rhombohedral Cd4S3Se (R3m, no. 160), Eu substituting for Cd (EuCd), at the allowed chemical potentials that minimize its formation energy by ML-r2SCAN+rVV10 with HSE06 band edges (remark: further charges may be stable) => midgap formation energy 1.16 eV
Ta2Se9 (P-1), Cl on Se's site, in the growth that favours it most by ML-r2SCAN+rVV10 with HSE06 band edges (remark: further charges may be stable) => midgap formation energy 0.43 eV
trigonal Hf2N2S (P-3m1, no. 164), Nb substituting for Hf (NbHf), at the allowed chemical potentials that minimize its formation energy by ML-r2SCAN with HSE06 band edges (remark: further charges may be stable) => midgap formation energy 0.54 eV
orthorhombic Ag2GeS3 (Cmc21, no. 36), H interstitial defect (H(i)) by an ML model of the study of a defect (r2SCAN, against HSE06's band edges) (remark: further charges may be stable) => defect formation energy at mid-gap under the most favorable growth conditions 1.03 eV
monoclinic Al4ZrO8 (C2/m, no. 12), Zr interstitial (Zr(i)), at the allowed chemical potentials that minimize its formation energy by ML-r2SCAN with HSE06 band edges (remark: further charges may be stable) => midgap formation energy -1.43 eV
triclinic Bi7Ta3O18 (P1, no. 1), Cl substituting for O (ClO), at the allowed chemical potentials that minimize its formation energy by ML-r2SCAN with HSE06 band edges (remark: further charges may be stable) => midgap formation energy 1.71 eV
monoclinic BaYF5 (C2/c, no. 15), Zr substituting for Y (ZrY), at the allowed chemical potentials that minimize its formation energy by ML-r2SCAN with HSE06 band edges (remark: further charges may be stable) => midgap formation energy -2.00 eV
orthorhombic barium tetratitanate (Pmmn, no. 59), H interstitial defect (H(i)) by an ML model of the study of a defect (r2SCAN, against HSE06's band edges) (remark: further charges may be stable) => defect formation energy at mid-gap under the most favorable growth conditions -0.15 eV
trigonal Ge3TeSe2 (P3m1, no. 156), N substituting for Se (NSe), at the allowed chemical potentials that minimize its formation energy by ML-r2SCAN+rVV10 with HSE06 band edges (remark: further charges may be stable) => midgap formation energy 1.94 eV
tetragonal CdMgSe2 (I-42d, no. 122), Cd antisite on the Mg site (CdMg), at the allowed chemical potentials that minimize its formation energy by ML-r2SCAN+rVV10 with HSE06 band edges (remark: further charges may be stable) => midgap formation energy 0.00 eV
orthorhombic KCeZnSe3 (Cmcm, no. 63), Ce-site vacancy (VCe), at the allowed chemical potentials that minimize its formation energy by ML-r2SCAN with HSE06 band edges (remark: further charges may be stable) => midgap formation energy 1.11 eV
tetragonal MgTiVO4 (P4122, no. 91), Ti antisite on the vanadium site (Ti(V)), at the allowed chemical potentials that minimize its formation energy by ML-r2SCAN with HSE06 band edges (remark: further charges may be stable) => midgap formation energy -0.21 eV